Rough figures, taken from calculations and perturbed at random

approximate HSE06 predicts that the nearest-neighbour configuration of the Mg_Hf substitutional defect and a vacancy left by a missing O atom in monoclinic HfO2 has a stabilization energy of the pair in Mg_Hf(-2) + v_O(+1) → Mg_Hf–v_O(-1) of 1.1 eV. approximate HSE06 gives a complex of substitutional arsenic on the silicon sublattice and beryllium at a silicon site in 4H-SiC a binding energy, neutral complex from neutral partners of 3.8 eV.